Formula & Symmetry & Case & Functional & Remark & Result \\
\hline
BaO & P63/mmc, No. 194 & sodium substitutional on barium & ML-r2SCAN with HSE06 band edges & further charges may be stable & transition level above valence band (0/-1) 0.49 eV \\
Ti6InGa2 & P-62m & - & ML-DFT-r2SCAN & - & plasma frequency 2.10 eV \\
amorphous Si56Co44 oxynitride with 58% N & - & - & ML-DFT-r2SCAN & a learned potential made the glass & static dielectric constant 10.0 \\
Tm3LuC3 & P213 & (110) surface & ML-DFT-r2SCAN & - & surface energy 1.69 J/m2 \\